| crystal | symmetry | method | result |
|---|---|---|---|
| ZrO2(101) [P42/nmc] with a BaMg2As2(0001) [P-3m1] overlayer | - | ML-r²SCAN+rVV10 with HSE06 band edges | valence band step from ZrO2 to BaMg2As2 3.72 eV |
| strontium magnesium tantalum oxide Sr7MgTa32O88 | P312 | ML-r2SCAN | static dielectric constant ε0 24.1 |